A fitted model's guesses (not simulated directly)

MoRu3 (Imm2); ML-GGA-PBEsol; B0: 327 GPa
monoclinic cobalt gold telluride CoAu2Te5 (P2/m, No. 10); ML-r²SCAN+rVV10; B0: 46.3 GPa